Calculated results with some random noise added

## alpha-gallium mononitride, Fe replacing Ga paired with C replacing Ga (Fe_Ga–C_Ga)
approximate HSE06 results
binding energy of the complex for neutral pair from neutral constituents (positive if bound): 1.56 eV